* PuSrLi2Cl8 (P-1): ML-HSE predicted bandgap 2.50 eV
* Ba2PF (Pmmn): ML-GW (G0W0 from r2SCAN) predicted bandgap 1.89 eV
* AmRbS2 (R-3m): ML-HSE predicted bandgap 1.37 eV
* As5H5NICl (P-1): ML-HSE predicted bandgap 2.14 eV
* Ni4Co2Ga6Ge3 (F-43m): ML-HSE predicted bandgap 0.00 eV
* CuCd2Sc7B2Se16 (I-42m): ML-GW (G0W0 from r2SCAN) predicted bandgap 1.76 eV
* Cu3AlAs2 (Cm): ML-HSE predicted bandgap 0.00 eV
* Mg3TeSe2 (I-4m2): ML-HSE predicted bandgap 3.03 eV